# Machine-learning estimates for possibly hypothetical materials

Y8Nb2Bi7Te11 [Cm] was studied in ML-r2SCAN+rVV10, where its elastic constant (C66) equals 34.1 GPa.

Within ML-r2SCAN, Bi2CuSn2 [C2/m, no. 12] is found to have an elastic constant (C66) of 16.7 GPa.

Within ML-r2SCAN+U and PBEsol+U, Ca3Pt2O7 [Cmc21] is found to have an elastic constant (C66) of 62.4 GPa.

Within ML-r2SCAN, Eu3Ir [C2, no. 5] is found to have an elastic constant (C66) of 16.6 GPa.

Within ML-r2SCAN, Y10AlGa6 [Pnma, no. 62] is found to have an elastic constant (C66) of 45.4 GPa.

Within ML-r2SCAN, Hf2ScAs [Imm2, no. 44] is found to have an elastic constant (C66) of 78.4 GPa.

Rh5BiAl4 [P4/mmm, no. 123] was studied in ML-r2SCAN, where its elastic constant (C66) equals 90.1 GPa.

Os5Si7 [P-4n2, no. 118] was studied in ML-r2SCAN, where its elastic constant (C66) equals 132.9 GPa.